Learned estimates of DFT results for materials that may not exist:

We ran ML-r²SCAN+rVV10 on 1L ZrS2 supported on Ta (111) and found that its rigid work of separation is 3.0 J/m^2.
We ran ML-r²SCAN on Cu4Ru6Sc7Ti3 in #63 and found that its G is 61 GPa.
When a-Ge10As11S79 (at.%) is calculated with ML-r²SCAN+D3 (remark: a learned potential made the glass), the per-atom formation energy is -0.1 eV per atom.
When Ca2GePd9Sn3Th3 in #164 is calculated with ML-r²SCAN, the E_f is -0.8 eV per atom.
When Cr11SbSi24 in #22 is calculated with ML-r²SCANh, the E_f is -0.1 eV per atom.
When the Mg_Tb defect in zircon-type AsO4Tb is calculated with ML-HSE (remark: further charges may be stable; 4f levels left out), the (1−/0) level relative to the valence band maximum is 0.8 eV.
We ran ML-r²SCAN+rVV10 with HSE06 band edges on interstitial Sn in SnO in Pbcm (remark: further charges may be stable) and found that its (0/1+) level relative to the valence band maximum is 1.4 eV.
When a-Zr27Se73 (at.%) is calculated with ML-r²SCAN (remark: a learned potential made the glass), the zero-frequency dielectric constant is 18.